Machine-learning estimates, not calculations

| Crystal | Method | Remark | Work of separation (WoS) [J m⁻²] |
|---|---|---|---|
| Cu$_{3}$Au(111)–NbC(001) (rock salt structure) interface | ML-predicted r²SCAN+rVV10 | this method has passed no lab check, and failed one on pairs that react | 2.1 |